crystal; functional; remark; mass density [g/cm^3]
amorphous 65.6ZnO–19.7GeO₂–9.3In₂O₃–5.5SnO₂ (mol%); ML-r²SCAN+rVV10; a learned potential made the glass; 5.68